# A fitted model's guesses for materials that may not exist

When Zr_i migration in Zr11Fe4 (space group Fm-3m) (path: the easiest) is calculated with ML-r²SCAN on a learned potential's paths, the migration barrier is 0.72 eV.

When S vacancy migration in BaAsS3 (space group Pna2_1) (path: the easiest) is calculated with ML-r²SCAN+rVV10 on a learned potential's paths, the migration barrier is 0.68 eV.